Compound & Symmetry & System & Theory & κ_lat without phonon-isotope scattering [W m⁻¹ K⁻¹] \\
\hline
ScSb3Te6 & C2/c & at 300 K & ML-r2SCAN+rVV10 & 1.01 \\